Machine-learning estimates, not calculations

Formula, Space group, System, Method, Result
A-type La2O3, -, Cu_i–O_i, ML-HSE06 hybrid DFT, "association energy (neutral defects, energy cost of separating the pair) 3.16 eV"
diamond cubic Si, "Fd-3m, No. 227", Cr_i–Mn_i, ML-estimated HSE06 hybrid DFT, "association energy ((Cr_i-Mn_i) (q = +2) formed from Cr_i (q = +1) + Mn_i (q = +1), energy cost of separating the pair) 0.35 eV"
4H-SiC, P63mc, Ag on C's site next to Cl on C's site, ML-estimated HSE06 hybrid DFT, "association energy ((Ag_C-Cl_C) (q = +2) formed from Ag_C (q = -1) + Cl_C (q = +3), energy cost of separating the pair) 1.86 eV"
wurtzite GaN, -, La_Ga–Zr_Ga, ML-estimated HSE06 hybrid DFT, "association energy (E_F at midgap, energy cost of separating the pair) 0.11 eV"
wurtzite AlN, "P63mc, No. 186", Ga_Al–Mn_Al, estimated HSE06 hybrid DFT, "association energy ((Ga_Al-Mn_Al) (q = +1) formed from Ga_Al (q = 0) + Mn_Al (q = +1), energy cost of separating the pair) 0.02 eV"
zinc blende GaAs, "F-43m, No. 216", Al_Ga–Ga_As, ML-HSE06 hybrid DFT, "association energy ((Al_Ga-Ga_As) (q = -2) formed from Al_Ga (q = 0) + Ga_As (q = -2), energy cost of separating the pair) -0.06 eV"
β-Ga2O3, -, Hf_Ga–Sb_Ga, ML-HSE06 hybrid DFT, "association energy (Fermi level at the host's own trapped hole's level, energy cost of separating the pair) -0.68 eV"
h-BN, P63/mmc, As on N's site next to interstitial Fe, estimated HSE06 hybrid DFT, "association energy (neutral defects, energy cost of separating the pair) 1.02 eV"
cubic Sc2O3, "Ia-3, No. 206", Ca_Sc–V_Sc, surrogate HSE06 hybrid DFT, "association energy ((Ca_Sc-V_Sc) (q = +1) formed from Ca_Sc (q = -1) + V_Sc (q = +2), energy cost of separating the pair) 1.18 eV"
C-type Y2O3, -, Cl_O–La_Y, surrogate HSE06 hybrid DFT, "association energy (E_F at midgap, energy cost of separating the pair) 0.12 eV"
HfO2, Pca21, As on O's site next to interstitial Li, surrogate HSE06 hybrid DFT, "association energy (E_F at the CBM, energy cost of separating the pair) 0.47 eV"
2H-MoS2, -, C_S–Mg_Mo, ML-predicted HSE06 hybrid DFT, "association energy ((C_S-Mg_Mo) (q = -3) formed from C_S (q = -1) + Mg_Mo (q = -2), energy cost of separating the pair) -0.12 eV"
ceria (CeO2), -, O_Ce–Be_i, ML-estimated HSE06 hybrid DFT, "association energy ((O_Ce-Be_i) (q = -3) formed from O_Ce (q = -3) + Be_i (q = 0), energy cost of separating the pair) 2.61 eV"
zinc blende GaP, "F-43m, No. 216", Ta_Ga–Zn_Ga, estimated HSE06 hybrid DFT, "association energy (neutral defects, energy cost of separating the pair) 1.74 eV"
baddeleyite (ZrO2), -, Si_Zr–Te_O, estimated HSE06 hybrid DFT, "association energy ((Si_Zr-Te_O) (q = -2) formed from Si_Zr (q = -2) + Te_O (q = 0), energy cost of separating the pair) 1.43 eV"
monoclinic HfZrO4, "Pc, No. 7", "S_O–W_Hf, chemically ordered alloy", surrogate HSE06 hybrid DFT, "association energy ((S_O-W_Hf) (q = +8) formed from S_O (q = +6) + W_Hf (q = +2), energy cost of separating the pair) -1.28 eV"